(010) orthorhombic Li2CrSO7 surface [#55] by ML-r2SCAN+rVV10 -> E_vac − E_VBM 7.5 eV
(001) monoclinic ZnCd4Se5 surface [#4] by ML-r2SCAN+rVV10 -> E_vac − E_VBM 6.0 eV
Ba6Sr3Yb2Sc4P12 [Fdd2], (100) surface by ML-r2SCAN+rVV10 -> E_vac − E_VBM 3.5 eV
NbCO3 [P3121], (01-12) surface by ML-r2SCAN+U -> E_vac − E_VBM 5.1 eV
(10-10) hexagonal LiCd3SiTe4Br3 surface [#173] by ML-r²SCAN -> E_vac − E_VBM 5.9 eV
NiSO4 [Pnma], (021) surface by ML-r2SCAN+U -> E_vac − E_VBM 8.1 eV
YCuO2 [P21/m], (10-1) surface by ML-r2SCAN+U+rVV10 -> E_vac − E_VBM 4.8 eV
(211) cubic AcAlO3 surface [#221] by ML-r2SCAN+rVV10 -> E_vac − E_VBM 6.3 eV
Mg2CdS3 [Cc], (010) surface by ML-r²SCAN -> E_vac − E_VBM 6.7 eV
(11-1) monoclinic ZrSe2Cl2 surface [#12] by ML-r2SCAN+rVV10 -> E_vac − E_VBM 5.9 eV
(110) monoclinic Ba2SrAs2 surface [#14] by ML-r2SCAN+rVV10 -> E_vac − E_VBM 2.9 eV
Cu2Hg3Ga2S2Cl6 [C2/c], (010) surface by ML-r²SCAN -> E_vac − E_VBM 5.7 eV
Ca2LiSbS5 [Pnma], (011) surface by ML-r2SCAN+rVV10 -> E_vac − E_VBM 5.4 eV
(011) monoclinic Ca2HgWO6 surface [#14] by ML-r²SCAN -> E_vac − E_VBM 5.6 eV
(102) orthorhombic Cs2WS4 surface [#62] by ML-r²SCAN -> E_vac − E_VBM 5.2 eV
CuAlO(AsO4) [P21/m], (10-2) surface by ML-r2SCAN+U -> E_vac − E_VBM 7.3 eV
(116) tetragonal Pr2O2Te surface [#139] by ML-r²SCAN (remark: 4f levels left out) -> E_vac − E_VBM 3.8 eV
Mn5Fe4O12 [P-1], (1-11) surface by ML-r²SCAN -> E_vac − E_VBM 4.6 eV
(210) orthorhombic AcIn2Br5 surface [#62] by ML-r²SCAN -> E_vac − E_VBM 5.8 eV
Ba10As2Te7 [C2/m], (31-5) surface by ML-r²SCAN -> E_vac − E_VBM 3.6 eV
(510) orthorhombic Ba2MgSbAs surface [#36] by ML-r2SCAN+rVV10 -> E_vac − E_VBM 3.3 eV
(100) monoclinic Al2Se3 surface [#12] by ML-r2SCAN+rVV10 -> E_vac − E_VBM 6.0 eV
Ba3Si2O5Br4 [P4212], (001) surface by ML-r²SCAN -> E_vac − E_VBM 6.4 eV
BaGa2SiP4 [I-42m], (103) surface by ML-r²SCAN -> E_vac − E_VBM 4.4 eV